* Sn2NbPr [Cmcm]: ML-r2SCAN meta-GGA (remark: 4f levels left out) predicted band gap Eg 0.00 eV
* HfCrSrO6 [P2_1]: ML-r2SCAN meta-GGA predicted band gap Eg 1.82 eV
* Rh3Ti5 [Im-3m]: ML-r2SCAN meta-GGA predicted band gap Eg 0.00 eV
* NaHf3Ta4GaN12 [C2]: ML-r2SCAN meta-GGA predicted band gap Eg 1.47 eV